Learned estimates of DFT results for possibly hypothetical materials

Calculations on Nb5Ge2Sn in Fmmm with ML-r2SCAN meta-GGA yield an intraband plasma frequency of 2.95 eV.
Calculations on Os<sub>7</sub>B<sub>3</sub> in No. 186 with ML-r2SCAN meta-GGA yield a ΔE<sub>f</sub> of 0.04 eV/atom.